Surrogate-model predictions

Crystal  Method  Remark  Work of separation [J/m2]
YB₁₂ (110) [Fm3̄m]/K₂O (110) [Fm3̄m] stack  estimated r2SCAN+rVV10  this method failed a lab check: work of separation  2.33
La (0001) [P6₃/mmc]/CuAlSe₂ (110) [I4̄2d] stack  estimated r2SCAN+rVV10  this method failed a lab check: work of separation  1.65
P63/mmc Hf2S(0001) on R-3m RbPrSe2(0001)  estimated r2SCAN+rVV10  this method failed a lab check: work of separation  0.58
Sb₂Te (0001) [P3̄m1]/Zr₅Te₄ (100) [I4/m] stack  estimated r2SCAN+rVV10  -  0.41
TiRe (100) [Pm3̄m]/BPO₄ (100) [I4̄] stack  estimated r2SCAN+rVV10  this method failed a lab check: work of separation  1.06
Mo (110) [Im3̄m]/NdZn (100) [Pm3̄m] stack  estimated r2SCAN+rVV10  -  3.55
Au (110) [Fm3̄m]/AlAs (111)B [F4̄3m] stack  estimated r2SCAN+rVV10  this method failed a lab check: work of separation  2.07
BaNbO₃ (111) [Pm3̄m]/LuPd (111) [Pm3̄m] stack  estimated r2SCAN+rVV10  -  2.91